non-crystalline (ZrO2)0.503(Sc2O3)0.16(HfO2)0.27(La2O3)0.067 was studied in ML-DFT (r2SCAN) (remark: a learned potential made the glass), where its static dielectric constant equals 22.4. Within ML-DFT (r2SCAN), non-crystalline (HfO2)0.718(Ga2O3)0.282 (remark: a learned potential made the glass) is found to have a static dielectric constant of 15.7. non-crystalline Al2O3–B2O3–K2O (85 mol% Al2O3, 13 mol% B2O3, 2 mol% K2O) was studied in ML-DFT (r2SCAN) (remark: a learned potential made the glass), where its static dielectric constant equals 7.7. non-crystalline Ge33Si24S43 (at.%) was studied in ML-DFT (r2SCAN) (remark: a learned potential made the glass), where its static dielectric constant equals 11.0.